To the reader: each result here is what a machine-learned model estimates the named functional would give, not a calculation or measurement. Some random noise has been added.

For the lanthanum(001)/A-type sesquioxide-structured lanthanum oxide (0001) junction incorporating oxygen impurities at 7.5e14 cm⁻² (remark: this method failed a lab check: a work of adhesion's change between two substrates), surrogate r2SCAN+rVV10 gives the relaxed adhesion energy (work per area to split the interface, minimized over which surface keeps the impurity) as about 1.60 J m⁻².
The surrogate r2SCAN+rVV10 value of the work of separation (relaxed separated slabs minus the joined interface, per unit area, with the impurity on its preferred side) for silver(001) in contact with Ti-terminated Mn5Si3-structured pentatitanium trisilicide (0001) across an interface containing hydrogen at a coverage of 2/3 ML (remark: this method has passed no lab check, and failed one on pairs that react) is 1.6 J m⁻².
For the E_bind (positive = bound) for neutral pair from neutral constituents of the Ba-Fe pair (Ba_Zn–Fe_Zn) in zinc-blende ZnSe, surrogate hybrid DFT (HSE06) yields about 1.12 eV.
For Fe on Ce's site next to interstitial Ru in ceria (CeO2) (Fm-3m), the association energy (energy released on pairing) for neutral pair from neutral constituents at the surrogate hybrid DFT (HSE06) level of theory is 3.4 eV.
Within the surrogate DFT (r2SCAN) approximation, the relaxed adhesion energy (work per area to split the interface, minimized over which surface keeps the impurity) for the interface between copper(111) and molybdenum disilicide-structured tungsten disilicide (001) containing oxygen at a dose of 9.7e14 cm^-2 (remark: not checked against measurements) takes the value 0.9 J m⁻².
